A fitted model's guesses for possibly hypothetical materials (not simulated directly).

ML-r2SCAN run on Zr2Ni on c-BN(110) finished: interface energy = 2.6 J/m²
ML-r2SCAN run on HfB2/AlGaN2(000-1) Schottky junction finished: interface energy = 0.1 J/m²
ML-r2SCAN run on TiCu2Al on Si(001), with segregated Hf finished: interface energy = 0.7 J/m²
ML-r2SCAN run on Lu3Si5 on 3C-SiC(110) finished: interface energy = 1.8 J/m²
ML-r2SCAN run on NiSb/CdS(000-1) Schottky junction finished: interface energy = 0.8 J/m²
ML-r2SCAN run on ReO3 on AlGaAs2(110) finished: interface energy = -3.0 J/m²
ML-r2SCAN run on PtZn/AlGaAs2(110) Schottky junction finished: interface energy = 0.7 J/m²
ML-r2SCAN run on Ru on ZnS(001) finished: interface energy = 1.9 J/m²
ML-r2SCAN run on ScAs/BAs(001) Schottky junction finished: interface energy = 1.1 J/m²
ML-r2SCAN run on PdSn4/AlGaAs2(110) Schottky junction finished: interface energy = 0.7 J/m²
ML-r2SCAN run on ZrIr3 on AlGaAs2(001) finished: interface energy = 0.6 J/m²
ML-r2SCAN run on PdGa5/GaP(110) Schottky junction finished: interface energy = 0.7 J/m²
ML-r2SCAN run on VB2/Ga2AsP(110) Schottky junction finished: interface energy = 1.6 J/m²
ML-r2SCAN run on Nb4N5/Ge(111) Schottky junction finished: interface energy = 1.6 J/m²
ML-r2SCAN run on WRh3/Ge(100) Schottky junction finished: interface energy = 0.3 J/m²
ML-r2SCAN run on Zr on GaSb(001) finished: interface energy = -0.8 J/m²
ML-r2SCAN run on TiB2/Si(100) Schottky junction finished: interface energy = 2.3 J/m²
ML-r2SCAN run on WN/Ge(111) Schottky junction finished: interface energy = -0.9 J/m²
ML-r2SCAN run on Zr6FeAl2 on c-BN(110) finished: interface energy = 2.8 J/m²
ML-r2SCAN run on Lu3Si5/InAlP2(110) Schottky junction finished: interface energy = -0.1 J/m²
ML-r2SCAN run on SrSi/CdTe(001) Schottky junction finished: interface energy = -1.1 J/m²
ML-r2SCAN run on V3Sn/Ga2AsSb(110) Schottky junction finished: interface energy = 0.7 J/m²
ML-r2SCAN run on Ba/AlGaN2(10-10) Schottky junction finished: interface energy = 0.6 J/m²
ML-r2SCAN run on PtIn2 on 6H-SiC(0001) finished: interface energy = 1.7 J/m²
ML-r2SCAN run on VPd3/GaSb(110) Schottky junction finished: interface energy = -0.1 J/m²
ML-r2SCAN run on Hf2Ga3 on Si(001), with segregated P finished: interface energy = 0.8 J/m²
ML-r2SCAN run on Hf5Sn3/β-Ga2O3(100) Schottky junction finished: interface energy = -2.8 J/m²
ML-r2SCAN run on Pd2Si/InGaAs2(110) Schottky junction finished: interface energy = 0.8 J/m²
ML-r2SCAN run on TiSi/c-BN(110) Schottky junction finished: interface energy = 2.9 J/m²
ML-r2SCAN run on ZrNi2Ga/BP(001) Schottky junction finished: interface energy = 0.8 J/m²
ML-r2SCAN run on V3B2/GaN(0001) Schottky junction finished: interface energy = 1.7 J/m²
ML-r2SCAN run on Sc3Si5 on ZnO(0001) finished: interface energy = -4.6 J/m²